Rough figures, taken from calculations and perturbed at random

When Bi on a lattice site neighboring P on a lattice site in germanium-I is calculated with approximate HSE, the (2+/0) CTL above the VBM is 0.01 eV.

When a Cl atom occupying a C lattice site neighboring a Sc atom occupying a Si lattice site in 4H-carborundum is calculated with approximate HSE, the (+/0) CTL above the VBM is 2.37 eV.